Compound & Theory & Remark & EWF [eV] \\
\hline
crystalline RuNbC2 on amorphous HfO2 with 7 O/nm² between them & ML-r²SCAN & a learned potential made the glass; this method failed a lab check & 4.51 \\
CoTa on an amorphous HfO$_2$ substrate & ML-r²SCAN & a learned potential made the glass; this method failed a lab check & 3.86 \\
crystalline CaRu on an amorphous HfO$_2$ substrate & ML-r²SCAN & a learned potential made the glass; this method failed a lab check & 3.42 \\
crystalline BaNb on an amorphous Al$_2$O$_3$ substrate & ML-r²SCAN & a learned potential made the glass; this method failed a lab check & 3.14 \\
LuV on an amorphous ZrO$_2$ substrate, interfacial oxygen 7 nm⁻² & ML-r²SCAN & a learned potential made the glass; this method failed a lab check & 3.48 \\
largely disordered CdPt on an amorphous ZrO$_2$ substrate & ML-r²SCAN & a learned potential made the glass; this method failed a lab check & 4.44 \\
Cd$_3$W on an amorphous HfO$_2$ substrate & ML-r²SCAN & a learned potential made the glass; this method failed a lab check & 3.81 \\
largely disordered La$_3$Hf on an amorphous ZrO$_2$ substrate & ML-r²SCAN & a learned potential made the glass; this method failed a lab check & 3.51 \\
MoMn on an amorphous HfSiO$_4$ substrate & ML-r²SCAN & a learned potential made the glass; this method failed a lab check & 4.20 \\
Os$_3$Ca on an amorphous HfO$_2$ substrate & ML-r²SCAN & a learned potential made the glass; this method failed a lab check & 3.41 \\
Mo$_3$Ni on an amorphous Al$_2$O$_3$ substrate & ML-r²SCAN & a learned potential made the glass; this method failed a lab check & 4.09 \\
HfMg on an amorphous HfO$_2$ substrate & ML-r²SCAN & a learned potential made the glass; this method failed a lab check & 3.33 \\